La3NaGeS7 in P21/m was studied in ML-r2SCAN meta-GGA, where its effective mass of electrons equals 1.22 m0.
Ti6NSi in P-6m2 was studied in ML-r²SCAN+rVV10, where its estimated E_gap equals 0.00 eV.
Within ML-r²SCAN with HSE06 band edges, the ScSi/β-Ga2O3(-201) interface (remark: this method failed a lab check) is found to have a Schottky barrier Φn of -0.26 eV.
Within ML-r²SCAN+rVV10 with HSE06 band edges, cubic CuAu3(100) on orthorhombic Sc2S3(001) (remark: this method failed a lab check) is found to have a Schottky barrier Φn of 0.32 eV.
the rhombohedral perovskite-type LaAlO3(11−20)/AgMg(110) interface was studied in ML-r²SCAN+rVV10 (remark: this method failed a lab check), where its interfacial work of separation equals 1.10 J m-2.
the anti-CdI2-type Ta2C(01−11)/Cu3Au(111) interface was studied in ML-r²SCAN+rVV10 (remark: this method failed a lab check), where its interfacial work of separation equals 3.22 J m-2.
The (10-10) face of ErBi3O6 in R-3 was studied in ML-r2SCAN meta-GGA, where its surface energy γ equals 0.37 J m-2.
Within ML-HSE06+SOC, the ZnSe0.5625S0.4375/Ga0.75In0.25As interface grown on AlP(001) (remark: this method failed a lab check) is found to have a VBO (ZnS0.4375Se0.5625 relative to In0.25Ga0.75As) of -1.35 eV.
Within ML-HSE06 hybrid DFT, melt-quenched amorphous Al0.07Ge0.88Sb0.05 (remark: a learned potential made the glass) is found to have an estimated Eg (without band tails) of 1.59 eV.
Within ML-r2SCAN meta-GGA, the (100) face of LiSrAlO3 in Pnma (from the bulk band edges) is found to have an ionisation energy of 5.32 eV.
Within ML-r²SCAN+rVV10, Rb2NaU3V3O18 in P1 is found to have an incompressibility of 38.6 GPa.
Within ML-r²SCAN+rVV10, Nb7BiTe10 in P-62m is found to have an elastic shear modulus of 46.9 GPa.
Hf4RuIn in P4/mmm was studied in ML-r2SCAN meta-GGA, where its elastic shear modulus equals 65 GPa.
NdPaO4 in I41/amd was studied in ML-r2SCAN meta-GGA, where its incompressibility equals 200 GPa.
Ca2ZnLi7 in P-4m2 was studied in ML-r2SCAN meta-GGA, where its unscreened plasma frequency equals 5.18 eV.
CsZn4P3 in P4/mmm was studied in ML-r²SCAN+rVV10, where its effective mass of electrons equals 0.265 m0.